Estimated by a model fitted to DFT

ML-estimated HSE06 run on wurtzite BeO (P63mc), complex of an In_Be substitution and a Ti_Be substitution finished: complex binding energy, In_Be(+1) + Ti_Be(0) → In_Be–Ti_Be(+1) = 0.48 eV
surrogate HSE06 run on monoclinic HfO2 (P21/c), interstitial O atom as a nearest neighbour of Br substituting for O finished: pair binding energy (Br_O(+1) + O_i(-2) → Br_O–O_i(-1)) = 1.13 eV
estimated HSE06 run on InGaZnO4 (P2/m), Ti occupying one In site as a nearest neighbour of substitutional F on the O site, an ordered alloy finished: charge-conserving binding energy for F_O(+1) + Ti_In(+1) → F_O–Ti_In(+2) = -0.26 eV
ML-predicted HSE06 run on Si2N2O (Cmc21), Y substituting for Si beside Sc substituting for Si finished: energy released by the reaction Sc_Si(-1) + Y_Si(-1) → Sc_Si–Y_Si(-2) = -0.64 eV
ML-predicted HSE06 run on α-Al2O3 (R-3c), empty Al lattice site paired with the Li_Al substitutional defect at nearest-neighbour distance finished: charge-conserving binding energy for Li_Al(+1) + v_Al(+2) → Li_Al–v_Al(+3) = 0.45 eV
estimated HSE06 run on zinc-blende GaAs, Si-on-Ga substitution directly beside F occupying one As site finished: binding energy associated with F_As(+2) + Si_Ga(+1) → F_As–Si_Ga(+3) = -0.27 eV
surrogate HSE06 run on α-quartz SiO2, F on O's site next to interstitial N finished: binding energy at E_F = the conduction band's bottom = -0.2 eV
ML-HSE06 run on CaF2 (Fm-3m), first-neighbour pair formed by one N atom in an interstitial position and Mg at a site normally held by Ca finished: binding energy, neutral complex from neutral partners = 0.34 eV